Calculated results with some random noise added

monoclinic HfO2, N-on-O substitution directly beside substitutional Si on the Hf site
functional: approximate HSE06
remark: some electrons of N_O–Si_Hf(-2) may be the host's own
position of the -1/-2 level above the VBM: 5.03 eV

hafnon, HfSiO4, one B atom in place of a host Si atom immediately neighbouring Al at a site normally held by Si
functional: approximate HSE06
remark: Al_Si–B_Si can rearrange into a lower defect
complex binding energy, Al_Si(-1) + B_Si(-1) → Al_Si–B_Si(-2): -0.33 eV

SiC (space group P63mc), H_i, q = -1, 4H
functional: approximate r2SCAN
energy barrier for diffusion (excluding formation) (within the (0 0 1) plane): 2.36 eV

bulk 2H-WS2, O on S's site next to interstitial H
functional: approximate HSE06
remark: at or just beyond a band edge in HSE06
transition level above valence band (0/-1): 1.38 eV

InGaZnO4 (space group P2/m), single Zn atom replacing Ga paired with Zn occupying one Ga site at nearest-neighbour distance, an ordered alloy
functional: approximate HSE06
binding energy (positive if they attract) (between neutral defects): 0.2 eV

beta-Ga2O3 (space group C2/m), Al_Ga-Fe_Ga pair
functional: approximate HSE06
binding energy (positive if they attract) (Al_Ga(0) + Fe_Ga(0) → Al_Ga–Fe_Ga(0)): 0.44 eV

wurtzite AlN, Hf on Al's site next to a vacancy of N
functional: approximate HSE06
binding energy at E_F = the valence band's top: -1.68 eV

tungsten diselenide (space group P6₃/mmc), interstitial vanadium diffusion, bulk 2H, charge state +2, unpaired electrons: 3
functional: approximate DFT (r2SCAN)
remark: r2SCAN's barrier changed by -0.15 eV from the smaller supercell to the larger, so it may not be converged in the cell's size; In r2SCAN, at the lowest form or the saddle, the supercell's whole layers have slid past each other by 0.3 Å, which one atom in a real crystal can't cause, so the real barrier may differ
Em in the (0 0 1) plane: 1.42 eV

C, vacancy-mediated N_C (V_C partner) in charge state 0, diamond-cubic, unpaired electrons: 1
functional: approximate r2SCAN
long-range migration barrier (in all three dimensions): 5.32 eV

α-quartz GeO2 (space group P3121), complex of F substituting for O and one H atom in an interstitial position at nearest-neighbour separation
functional: approximate HSE06
energy lowering upon pairing, F_O(+1) + H_i(+1) → F_O–H_i(+2): -0.4 eV

LiTaO3, diffusing S interstitials in the -2 charge state, rhombohedral
functional: approximate r2SCAN
remark: In r2SCAN a form with the displaced host atom further from the guest, or the host further rearranged, lies up to 0.3 eV below the lowest compact form; The lowest form's or the saddle's largest moves, in the smaller cell and then in HSE06, add up to over 0.8 Å, so HSE06's value is less sure
rate-limiting migration barrier (along [1 -1 -1]): 1.26 eV

SnO2, -4 state of Ge_Sn with a neighbouring V_Sn, rutile
functional: approximate HSE06
remark: r2SCAN's barrier changed by -0.31 eV from the smaller supercell to the larger, so it may not be converged in the cell's size
migration energy (in all three dimensions): 2.43 eV

sphalerite ZnSe, Al_Zn-In_Zn pair
functional: approximate HSE06
binding energy (attraction positive) for Al_Zn(+1) + In_Zn(+1) → Al_Zn–In_Zn(+2): -0.17 eV

3C-GaP, nearest-neighbor pair of a vacant phosphorus site and zinc replacing a gallium atom
functional: approximate HSE06
remark: v_P can rearrange into a lower defect
binding energy in the neutral charge state: 2.33 eV

β-Si3N4, P_Si-V_Si complex
functional: approximate HSE06
remark: the host may rearrange around P_Si–v_Si(+1); P_Si–v_Si can rearrange into a lower defect; v_Si can rearrange into a lower defect
defect-pair binding energy for P_Si(+1) + v_Si(0) → P_Si–v_Si(+1): 0.85 eV

wurtzite GaN, C_Ga-N_i pair
functional: approximate HSE06
+1/0 thermodynamic level below the CBM: 1.68 eV

α-Al2O3, Ge atom occupying an Al site
functional: approximate HSE06
remark: some electrons of Ge_Al(-3) may be the host's own
-1/-3 level, VBM-referenced: 7.46 eV

diamond-cubic Ge (space group Fd-3m), C_Ge-C_Ge complex
functional: approximate HSE06
transition level above valence band (0/-1): 0.13 eV

bixbyite In2O3, Al_In-N_O complex
functional: approximate HSE06
reaction energy gain for Al_In(0) + N_O(0) → Al_In–N_O(0): 0.38 eV

silicon, one Ga atom in place of a host Si atom directly beside the Al-on-Si substitution
functional: approximate HSE06
neutral-state association energy: 0.88 eV

wurtzite ZnO (space group P63mc), Zn vacancy with the Mg_Zn substitutional defect as its nearest neighbour
functional: approximate HSE06
(-1/-2) level measured from the valence band maximum: 0.74 eV

SrTiO3 (space group I4/mcm), interstitial Mn atom carrying total charge +3, tetragonal, unpaired electrons: 4
functional: approximate r2SCAN
migration barrier (in all three dimensions): 1.47 eV

zinc-blende GaAs, substitutional B on the Ga sublattice paired with a Si_As substitution
functional: approximate HSE06
remark: B_Ga–Si_As(-1) can rearrange into a lower defect
defect-pair binding energy for B_Ga(0) + Si_As(-1) → B_Ga–Si_As(-1): 0.68 eV

sphalerite-type CdTe, As occupying one Te site paired with one Cl atom in place of a host Te atom at nearest-neighbour distance
functional: approximate HSE06
remark: the host may rearrange around As_Te–Cl_Te(+2)
ε(+2/0) above the valence band maximum: -0.06 eV